Surrogate-model predictions

cubic V3Sn (110) on top of L21 Co2FeAl (110)
functional: ML-predicted r2SCAN+rVV10
work of separation: 5.02 J/m²

Al (111) coating on polar orthorhombic hafnia-type ZrO2 (210)
functional: ML-predicted r2SCAN+rVV10
remark: this method failed a lab check: a work of adhesion's change between two substrates
work of separation: 1.29 J/m²

Al (001) coating on SnO (001)
functional: ML-predicted r2SCAN+rVV10
remark: this method failed a lab check: a work of adhesion's change between two substrates
work of separation: 0.55 J/m²

tetragonal Ta2Si (101) on top of orthorhombic ZnSb (010)
functional: ML-predicted r2SCAN+rVV10
remark: this method failed a lab check: work of separation
work of separation: 2.41 J/m²

D0a TaNi3 (010) on top of hexagonal Ti (0001)
functional: ML-predicted r2SCAN+rVV10
work of separation: 5.37 J/m²

cubic Mo3Si (100) on top of orthorhombic Co2Si (001)
functional: ML-predicted r2SCAN+rVV10
work of separation: 4.32 J/m²

Pm-3m ThRh3(100) on P63/mmc Ti3Al(0001)
functional: ML-predicted r2SCAN+rVV10
work of separation: 5.68 J/m²

bcc W (110) on top of chalcopyrite MgGeP2 (110)
functional: ML-predicted r2SCAN+rVV10
remark: this method failed a lab check: work of separation
work of separation: 3.04 J/m²

Cmcm Hf3AlN(001) on P63/mmc WS2(0001)
functional: ML-predicted r2SCAN+rVV10
remark: this method failed a lab check: work of separation
work of separation: 1.31 J/m²

P4/mmm SrNb4O6(001) on P6/mmm TaB2(10-11)
functional: ML-predicted r2SCAN+rVV10
work of separation: 1.23 J/m²

hexagonal BaAgSb (10-10) on top of rhombohedral GaF3 (01-12)
functional: ML-predicted r2SCAN+rVV10
work of separation: 0.71 J/m²

orthorhombic TiGe2 (001) on top of cubic Mg2Ge (110)
functional: ML-predicted r2SCAN+rVV10
remark: this method failed a lab check: work of separation
work of separation: 1.73 J/m²

Pb (111) coating on K-ended KMgF3 (001)
functional: ML-predicted r2SCAN+rVV10
remark: this method failed a lab check: a work of adhesion's change between two substrates
work of separation: 0.23 J/m²

Im-3m Nb(111) on C2/m Ni3Sn4(001)
functional: ML-predicted r2SCAN+rVV10
work of separation: 3.13 J/m²

NaTl-type LiGa (110) on top of chalcopyrite AgAlTe2 (110)
functional: ML-predicted r2SCAN+rVV10
remark: this method failed a lab check: work of separation
work of separation: 0.99 J/m²

cubic ZrRu (100) on top of hexagonal VB2 (10-12)
functional: ML-predicted r2SCAN+rVV10
work of separation: 4.68 J/m²

cubic LaZn (110) on top of CsCl-type PrHg (111)
functional: ML-predicted r2SCAN+rVV10
work of separation: 1.77 J/m²

hexagonal ScB2 (11-20) on top of tetragonal K2HgO2 (001)
functional: ML-predicted r2SCAN+rVV10
remark: this method failed a lab check: work of separation
work of separation: 2.16 J/m²

Fd-3m SrPd2(110) on Immm Ti3B4(001)
functional: ML-predicted r2SCAN+rVV10
work of separation: 2.95 J/m²

cubic CdS (110) on top of orthorhombic BaPdS2 (110)
functional: ML-predicted r2SCAN+rVV10
work of separation: 0.59 J/m²

wurtz-stannite Cu2HgSiS4 (010) on top of monoclinic LuNbO4 (22-1)
functional: ML-predicted r2SCAN+rVV10
work of separation: 0.7 J/m²

hexagonal Cd (0001) on top of monoclinic ScNbO4 (010)
functional: ML-predicted r2SCAN+rVV10
remark: this method failed a lab check: work of separation
work of separation: 0.51 J/m²

hexagonal Pd2Ge (10-10) on top of Pu2C3-type Y2C3 (110)
functional: ML-predicted r2SCAN+rVV10
work of separation: 2.87 J/m²

tetragonal Sn (110) on top of orthorhombic Ti6Ge5 (010)
functional: ML-predicted r2SCAN+rVV10
work of separation: 2.06 J/m²

cubic Mo3Si (111) on top of 4H-CdBr2 (0001)
functional: ML-predicted r2SCAN+rVV10
remark: this method failed a lab check: work of separation
work of separation: 0.93 J/m²

tetragonal TaMoN (001) on top of tetragonal CdZnTe2 (100) [zincblende (110)]
functional: ML-predicted r2SCAN+rVV10
remark: this method failed a lab check: work of separation
work of separation: 0.69 J/m²

MAX-phase Ti2GaN (0001) on top of cubic LuRh2 (100)
functional: ML-predicted r2SCAN+rVV10
work of separation: 4.58 J/m²

fcc Pt (100) on top of orthorhombic BaBr2 (100)
functional: ML-predicted r2SCAN+rVV10
remark: this method failed a lab check: work of separation
work of separation: 0.9 J/m²

Fm-3m Li2S(110) on Pm-3m BaSnO3(100)
functional: ML-predicted r2SCAN+rVV10
work of separation: 0.97 J/m²

orthorhombic NbB (010) on top of monoclinic InTaO4 (010)
functional: ML-predicted r2SCAN+rVV10
remark: this method failed a lab check: work of separation
work of separation: 3.2 J/m²

cubic ZrMo2 (111) on top of orthorhombic AuSn4 (010)
functional: ML-predicted r2SCAN+rVV10
work of separation: 3.51 J/m²

MoSi2-type TaNi2 (110) on top of CsCl-type YbIn (100)
functional: ML-predicted r2SCAN+rVV10
work of separation: 3.06 J/m²